Machine-learning estimates, not calculations

Pm-3m LaCd(110) on Fd-3m ZnAl2S4(110) by estimated r²SCAN+rVV10 (remark: this method failed a lab check: work of separation) -> work of separation (WoS) 1.33 J/m²
IrSi(011) [Pnma] on a RbHoS₂(0001) [R-3m] substrate by estimated r²SCAN+rVV10 (remark: this method failed a lab check: work of separation) -> work of separation (WoS) 0.32 J/m²
Pd(111) [Fm-3m] on a LaCuOSe(100) [P4/nmm] substrate by estimated r²SCAN+rVV10 (remark: this method failed a lab check: work of separation) -> work of separation (WoS) 1.72 J/m²
WSi₂(001) [I4/mmm] on a LaRh(010) [Cmcm] substrate by estimated r²SCAN+rVV10 -> work of separation (WoS) 2.7 J/m²
ScRh₃(111) [Pm-3m] on a NbBO₄(100) [I4₁/amd] substrate by estimated r²SCAN+rVV10 (remark: this method failed a lab check: work of separation) -> work of separation (WoS) 1.79 J/m²
Pm-3m VRh3(110) on Pm-3m PbTiO3(110) by estimated r²SCAN+rVV10 (remark: this method failed a lab check: work of separation) -> work of separation (WoS) 2.96 J/m²
Pt₅Se₄(001) [P2₁/c] on a BP(110) [F-43m] substrate by estimated r²SCAN+rVV10 (remark: this method failed a lab check: work of separation) -> work of separation (WoS) 1.76 J/m²
TaB₂(10-12) [P6/mmm] on a Cr₅B₃(112) [I4/mcm] substrate by estimated r²SCAN+rVV10 -> work of separation (WoS) 4.92 J/m²
Ce(001) coating on orthorhombic perovskite-type YAlO₃(100) by estimated r²SCAN+rVV10 (remark: this method failed a lab check: a work of adhesion's change between two substrates) -> interfacial cleavage energy 1.62 J/m²
Cmcm ZrSi2(021) on P63/mmc Dy(10-11) by estimated r²SCAN+rVV10 -> work of separation (WoS) 2.87 J/m²
HfMo₂(111) [Fd-3m] on a Bi₂Te₃(0001) [R-3m] substrate by estimated r²SCAN+rVV10 (remark: this method failed a lab check: work of separation) -> work of separation (WoS) 2.22 J/m²
Pm-3m ScPt3(100) on P4/mmm MnGa(001) by estimated r²SCAN+rVV10 -> work of separation (WoS) 5.25 J/m²